Values estimated by a neural network (not calculations):

We ran ML-r2SCAN with HSE06 band edges on Nb3Au2 on H-terminated diamond(110) (remark: this method failed a lab check) and found that its n-type Schottky barrier height is 4.9 eV.
When Cs2AgMnF6 in I4/mmm is calculated with ML-r2SCAN+U (remark: without LO-TO splitting), the highest phonon wavenumber at q = 0 (without LO–TO splitting) is 522 cm⁻¹.
We ran ML-r2SCAN+rVV10 on Cd2GaAsSe2 (0001) in P3m1, No. 156 and found that its ionization energy is 5.4 eV.
When ZrCo3B (111) in Pm-3m, No. 221 is calculated with ML-RPBE, the E_ads(O) from RPBE is -1.5 eV.
We ran ML-r2SCAN+rVV10 with HSE06 band edges on the cubic FeCo (110)/orthorhombic PbZrO3 (100) contact, fit 4 (remark: this method failed a lab check) and found that its n-type Schottky barrier height is 2.1 eV.
When an amorphous SiO2–HfO2 dielectric stack incorporating a layer of Li–Ba–O with cation fractions of 50% Li and 50% Ba is calculated with ML-r2SCAN meta-GGA (remark: a learned potential made the glass; this method failed a lab check; the HfO2 is largely crystalline), the shift in threshold voltage is -1.18 V.
When a neutral Ca vacancy in CaRhPdSn2 in P4/nmm (Ca-rich) is calculated with ML-r2SCAN meta-GGA, the defect formation energy is 3.3 eV.
We ran ML-r2SCAN meta-GGA on HgAl2Te4 (001) in I-42m, No. 121 (from the bulk band edges) and found that its ionization energy is 5.2 eV.
When Pb2ZrO6 in P1, No. 1 is calculated with ML-r2SCAN meta-GGA, the enthalpy of formation is -1.8 eV atom⁻¹.
When GdTe6MoAs12 (111) in P1, No. 1 is calculated with ML-RPBE, the E_ads(O) from RPBE is 0.4 eV.
When MoCo6Ge6 in Immm is calculated with ML-r2SCAN meta-GGA, the estimated E_gap is 0.0 eV.
We ran ML-r2SCAN meta-GGA on ordered Hf0.875Ti0.125Se2 (01-1) in P1, No. 1 and found that its surface energy per unit area is 0.3 J m⁻².
When Cr(110) on Bi2O3(010) (bismite structure) is calculated with ML-r2SCAN+rVV10 with HSE06 band edges, the n-type Schottky barrier height is 0.9 eV.
We ran ML-HSE06 on a learned potential's paths on Nb migration by the vacancy mechanism in CsK2NbO4 in I-42m (charge: 2, path: the easiest) and found that its migration energy is 1.8 eV.
When Lu on the Tb site in Tb3CuSiSe7 in P63, No. 173 (in the growth that favours it most) is calculated with ML-r2SCAN with HSE06 band edges (remark: further charges may be stable), the formation energy (EF = Eg/2) is 0.1 eV.
We ran ML-r2SCAN meta-GGA on hafnium dissolved at low concentration in body-centered cubic Nb and found that its enthalpy of dissolution of the solute from its elemental form is 0.3 eV.
We ran ML-r2SCAN+rVV10 on a learned potential's paths on C vacancy migration in C16H13BrN2O3 in Cc, No. 9 (ion charge: 2, path: the easiest) and found that its migration energy is 0.9 eV.
We ran ML-HSE06 hybrid DFT on amorphous Au69Si31 oxide (remark: a learned potential made the glass) and found that its estimated bandgap with tail states is 3.5 eV.
When Pt/Ti site exchange in Mg4TiPt5 in R-3, No. 148 (charge: 0) is calculated with ML-r2SCAN meta-GGA, the antisite pair formation energy (nearby sites) is 1.6 eV.
We ran ML-r2SCAN meta-GGA on NaAu2Si in Pnma and found that its bulk elastic modulus is 70 GPa.
When TaN (10−11) (ε-TaN type) with a Pt (001) overlayer is calculated with ML-r2SCAN+rVV10 (remark: this method failed a lab check), the work of separation is 4.3 J m⁻².
When Sr7MgCo9Cu19O36 in P1 is calculated with ML-r2SCAN+U+rVV10, the enthalpy of formation is -1.4 eV atom⁻¹.
We ran ML-r2SCAN meta-GGA on Sr2Li3CaIn3O9 in I41/amd, No. 141 and found that its r2SCAN-BTE orientationally averaged lattice thermal conductivity at 300 K in the isotopically pure limit is 3.1 W m-1 K-1.
When tin dissolved at low concentration in face-centered cubic Zn is calculated with ML-r2SCAN meta-GGA, the enthalpy of dissolution of the solute from its elemental form is 0.8 eV.